Estimates from a network trained on simulations

When iron (110) in contact with sodium tantalate (120) is calculated with ML-r2SCAN+rVV10 with HSE06 band edges, the φBn is 0.13 eV.
We ran ML-r2SCAN+rVV10 with HSE06 band edges on aluminum (111) in contact with diamond-type carbon (111) and found that its φBn is 3.90 eV.
When tin (100) in contact with barium sulfate (001) is calculated with ML-r2SCAN+rVV10 with HSE06 band edges, the φBn is 4.18 eV.
When CuZn (110) in contact with zinc fluoride (110) is calculated with ML-r2SCAN+rVV10 with HSE06 band edges, the φBn is 1.33 eV.
We ran ML-r2SCAN+rVV10 with HSE06 band edges on copper (111) in contact with hafnium silicate (101) and found that its φBn is 3.84 eV.
We ran ML-r2SCAN+rVV10 with HSE06 band edges on Pt3Sn (111) in contact with zirconium silicate (100) and found that its φBn is 2.51 eV.
When tungsten (110) in contact with aluminum nitride (11−20) is calculated with ML-r2SCAN+rVV10 with HSE06 band edges, the φBn is 2.68 eV.
When tin (100) in contact with polar orthorhombic hafnia-type zirconia (210) is calculated with ML-r2SCAN+rVV10 with HSE06 band edges, the φBn is 1.83 eV.
We ran ML-r2SCAN+rVV10 with HSE06 band edges on cadmium (0001) in contact with Zr-terminated strontium zirconate (010) and found that its φBn is 1.80 eV.
We ran ML-r2SCAN+rVV10 with HSE06 band edges on molybdenum (110) in contact with ceria (111) and found that its φBn is 0.69 eV.
When ruthenium aluminide (110) in contact with α-cristobalite-type silica (111) is calculated with ML-r2SCAN+rVV10 with HSE06 band edges, the φBn is 4.49 eV.
When CuZn(110) on CaMoO4(112) (scheelite structure) is calculated with ML-r2SCAN+rVV10 with HSE06 band edges, the φBn is 0.71 eV.
When molybdenum (110) in contact with BaO-terminated barium stannate (001) is calculated with ML-r2SCAN+rVV10 with HSE06 band edges, the φBn is -0.64 eV.
We ran ML-r2SCAN+rVV10 with HSE06 band edges on lead (001) in contact with calcium molybdate (112) and found that its φBn is 0.57 eV.
We ran ML-r2SCAN+rVV10 with HSE06 band edges on chromium (110) in contact with calcium oxide (001) and found that its φBn is 2.04 eV.
We ran ML-r2SCAN+rVV10 with HSE06 band edges on CuAu(101) on Al-ended LiAlO2(101) (γ-LiAlO2 structure) and found that its φBn is 3.50 eV.
We ran ML-r2SCAN+rVV10 with HSE06 band edges on osmium (0001) in contact with rutile-type germanium dioxide (101) and found that its φBn is 1.03 eV.
We ran ML-r2SCAN+rVV10 with HSE06 band edges on nickel (001) in contact with barium fluoride (111) and found that its φBn is 3.23 eV.
We ran ML-r2SCAN+rVV10 with HSE06 band edges on Nb(110) on Li2O(110) (antifluorite structure) and found that its φBn is 2.59 eV.
We ran ML-r2SCAN+rVV10 with HSE06 band edges on ruthenium aluminide (110) in contact with calcium stannate (001) and found that its φBn is 0.55 eV.
We ran ML-r2SCAN+rVV10 with HSE06 band edges on bismuth (0001) in contact with Al-terminated lithium aluminate (101) and found that its φBn is 3.04 eV.
When CoAl(110) on Ca-ended CaZrO3(010) (orthorhombic perovskite structure) is calculated with ML-r2SCAN+rVV10 with HSE06 band edges, the φBn is 1.86 eV.
When gallium (010) in contact with barium oxide (001) is calculated with ML-r2SCAN+rVV10 with HSE06 band edges, the φBn is 1.33 eV.
We ran ML-r2SCAN+rVV10 with HSE06 band edges on bismuth (0001) in contact with magnesium titanate (10−14) and found that its φBn is 1.21 eV.